Within ML-r²SCAN+rVV10, amorphous (Ta₂O₅)₀.₇₁(La₂O₃)₀.₂₉ (remark: a learned potential made the glass) is found to have an elastic modulus (E) of 85 GPa. amorphous Cr72Sr28 oxynitride with 50% N was studied in ML-r²SCAN+rVV10 (remark: a learned potential made the glass), where its elastic modulus (E) equals 77 GPa. amorphous (SiO₂)₀.₇₉₁(La₂O₃)₀.₁₃(SrO)₀.₀₇₉ was studied in ML-r²SCAN+rVV10 (remark: a learned potential made the glass), where its elastic modulus (E) equals 68 GPa. Within ML-r2SCAN meta-GGA, amorphous Fe₆₅Co₁₅Zr₄B₁₆ (remark: a learned potential made the glass; the modulus is about 15% above a fully relaxed glass's) is found to have an elastic modulus (E) of 162 GPa. amorphous Ta53Hf26Se21 oxide was studied in ML-r²SCAN+rVV10 (remark: a learned potential made the glass), where its elastic modulus (E) equals 86 GPa. amorphous Cu₂₁Si₆₃H₁₆ (mass density 2.262 g cm⁻³) was studied in ML-r²SCAN+rVV10 (remark: a learned potential made the glass), where its elastic modulus (E) equals 100 GPa. Within ML-r²SCAN+rVV10, amorphous (Nb₂O₅)₀.₇₄(Ta₂O₅)₀.₂₆ (remark: a learned potential made the glass) is found to have an elastic modulus (E) of 70 GPa. Within ML-r²SCAN+rVV10, amorphous Ge₁₄Sb₁₃Te₂₂Se₅₁ (remark: a learned potential made the glass) is found to have an elastic modulus (E) of 16.9 GPa. Within ML-r²SCAN+rVV10, amorphous Ti₀.₄₁Ta₀.₃₃Sr₀.₂₆O₀.₇₆₂N₀.₇₆₂ (remark: a learned potential made the glass) is found to have an elastic modulus (E) of 107 GPa. amorphous Sn52Zr39Si9 oxide was studied in ML-r²SCAN+rVV10 (remark: a learned potential made the glass), where its elastic modulus (E) equals 124 GPa. Within ML-r²SCAN+rVV10, amorphous Al97Hf3 oxide (remark: a learned potential made the glass) is found to have an elastic modulus (E) of 165 GPa. Within ML-r²SCAN+rVV10, amorphous Sn₁₈As₃₈Se₄₄ (remark: a learned potential made the glass) is found to have an elastic modulus (E) of 21.9 GPa. amorphous (La₂O₃)₀.₅(Al₂O₃)₀.₅ was studied in ML-r²SCAN+rVV10 (remark: a learned potential made the glass), where its elastic modulus (E) equals 93 GPa. Within ML-r²SCAN+rVV10, amorphous Al40Ni34Si26 oxide (remark: a learned potential made the glass) is found to have an elastic modulus (E) of 106 GPa. Within ML-r2SCAN meta-GGA, amorphous Mo₈₅Co₁₁B₄ (remark: a learned potential made the glass; the modulus is about 15% above a fully relaxed glass's) is found to have an elastic modulus (E) of 172 GPa. Within ML-r2SCAN meta-GGA, amorphous Ni₆₅Mo₁₅Si₁₃P₇ (remark: a learned potential made the glass; the modulus is about 15% above a fully relaxed glass's) is found to have an elastic modulus (E) of 143 GPa. Within ML-r2SCAN meta-GGA, amorphous Fe₇₃Ta₁₈B₉ (remark: a learned potential made the glass; the modulus is about 15% above a fully relaxed glass's) is found to have an elastic modulus (E) of 155 GPa. Within ML-r²SCAN+rVV10, amorphous Si75Ni25 oxynitride with 43% N (remark: a learned potential made the glass) is found to have an elastic modulus (E) of 135 GPa. Within ML-r²SCAN+rVV10, amorphous (SnO₂)₀.₇₀₁(Al₂O₃)₀.₁₀₉(SiO₂)₀.₁₄₉(Ga₂O₃)₀.₀₄ (remark: a learned potential made the glass) is found to have an elastic modulus (E) of 124 GPa. Within ML-r²SCAN+rVV10, amorphous Ga55Si26Pb19 oxide (remark: a learned potential made the glass) is found to have an elastic modulus (E) of 63 GPa. Within ML-r²SCAN+rVV10, amorphous K₀.₃₅Hf₀.₃₅Si₀.₃O₀.₈₁₆N₀.₄₃₉ (remark: a learned potential made the glass) is found to have an elastic modulus (E) of 77 GPa. Within ML-r²SCAN+rVV10, amorphous Ta70Ga30 oxide (remark: a learned potential made the glass) is found to have an elastic modulus (E) of 88 GPa. amorphous Fe73B15W12 was studied in ML-r2SCAN meta-GGA (remark: a learned potential made the glass; the modulus is about 15% above a fully relaxed glass's), where its elastic modulus (E) equals 172 GPa. amorphous (La₂O₃)₀.₃₂₅(SiO₂)₀.₆₂₃(ZnO)₀.₀₅₃ was studied in ML-r²SCAN+rVV10 (remark: a learned potential made the glass), where its elastic modulus (E) equals 77 GPa. Within ML-r²SCAN+rVV10, amorphous (SnO₂)₀.₄₂₉(SiO₂)₀.₃₈₁(In₂O₃)₀.₁₉ (remark: a learned potential made the glass) is found to have an elastic modulus (E) of 97 GPa. amorphous (HfO₂)₀.₄₄₄(Al₂O₃)₀.₁₉₈(SiO₂)₀.₃₂₁(La₂O₃)₀.₀₃₇ was studied in ML-r²SCAN+rVV10 (remark: a learned potential made the glass), where its elastic modulus (E) equals 114 GPa. amorphous (HfO₂)₀.₆₉₁(ZrO₂)₀.₂₆₂(Y₂O₃)₀.₀₄₇ was studied in ML-r²SCAN+rVV10 (remark: a learned potential made the glass), where its elastic modulus (E) equals 144 GPa. amorphous W₄₂Co₃₃B₂₅ was studied in ML-r2SCAN meta-GGA (remark: a learned potential made the glass; the modulus is about 15% above a fully relaxed glass's), where its elastic modulus (E) equals 248 GPa. amorphous Co43B36Nb21 was studied in ML-r2SCAN meta-GGA (remark: a learned potential made the glass; the modulus is about 15% above a fully relaxed glass's), where its elastic modulus (E) equals 226 GPa. amorphous Si60B30H10 at 2.191 g/cm³ was studied in ML-r²SCAN+rVV10 (remark: a learned potential made the glass), where its elastic modulus (E) equals 117 GPa. amorphous Ti₇₇Ga₆Se₁₇ was studied in ML-r²SCAN+rVV10 (remark: a learned potential made the glass), where its elastic modulus (E) equals 104 GPa. amorphous Ba₆₄Ti₂₁Zr₁₅ was studied in ML-r2SCAN meta-GGA (remark: a learned potential made the glass; the modulus is about 15% above a fully relaxed glass's), where its elastic modulus (E) equals 17.8 GPa.